Estimates for ideal, clean interfaces

Crystal, Theory, Work of separation [J m-2]
R-3m RbDyO2(10-14) on C2/m In2Si2O7(110), ML-predicted r²SCAN+rVV10, 1.24